Surrogate-model predictions

orthorhombic HfO2 (hafnia) (No. 29), Ca replacing Hf neighboring F replacing O (Ca_Hf–F_O); estimated HSE06; binding energy (positive if they attract) (between neutral defects) 4.99 eV
corundum (aluminum oxide), Cu replacing Al neighboring Mg replacing Al (Cu_Al–Mg_Al); estimated HSE06; binding energy (positive if they attract) (Cu_Al(-1) + Mg_Al(-1) → Cu_Al–Mg_Al(-2)) -0.26 eV
beta-gallium(III) oxide (No. 12), Sc replacing Ga neighboring Fe at an interstitial site (Sc_Ga–Fe_i); ML-estimated HSE06; binding energy (positive if they attract) (Sc_Ga(0) + Fe_i(+1) → Sc_Ga–Fe_i(+1)) 0.04 eV
diamond cubic silicon (No. 227), substitutional Se impurity neighboring Co at an interstitial site (Se_Si–Co_i); estimated HSE06; binding energy (positive if they attract) (Se_Si(+1) + Co_i(+1) → Se_Si–Co_i(+2)) -0.22 eV